ML estimates for known or invented materials (not simulated directly).

La5IrGe2N (Cmc21) was studied in ML-r²SCAN, where its hydrostatic bulk modulus equals 57 GPa.